Estimated by a model fitted to DFT

With ML-r²SCAN+rVV10, we obtain for the hexagonal MoC(10-11)/tetragonal TiGa3(001) interface an interfacial work of separation of 4.14 J m-2.
With ML-r²SCAN+rVV10, we obtain for the cubic SrHg(110)/tetragonal CuGaSe2(101) interface (remark: this method failed a lab check: work of separation) an interfacial work of separation of 1.44 J m-2.
Calculations on P4/mmm TiAlN2(001) [rock salt (100)] on P-3m1 SrMg2Bi2(0001) with ML-r²SCAN+rVV10 (remark: this method failed a lab check: work of separation) yield an interfacial work of separation of 0.99 J m-2.
Calculations on Pm-3m LaMg(111) on P42/mnm MoO2(100) with ML-r²SCAN+rVV10 yield an interfacial work of separation of 3.54 J m-2.
With ML-r²SCAN+rVV10, we obtain for the hexagonal MoC(10-10)/wurtzite CuI(11-20) interface (remark: this method failed a lab check: work of separation) an interfacial work of separation of 1.23 J m-2.
With ML-r²SCAN+rVV10, we obtain for the orthorhombic Pt3Ge2(001)/L12 ScRh3(100) interface an interfacial work of separation of 3.62 J m-2.
With ML-r²SCAN+rVV10, we obtain for the cubic LaTe(100)/trirutile MgSb2O6(100) interface (remark: this method failed a lab check: work of separation) an interfacial work of separation of 2.59 J m-2.
With ML-r²SCAN+rVV10, we obtain for Mo(110) bonded to fluorite-type SrF2(111) (remark: this method failed a lab check: a work of adhesion's change between two substrates) an interfacial work of separation of 0.58 J m-2.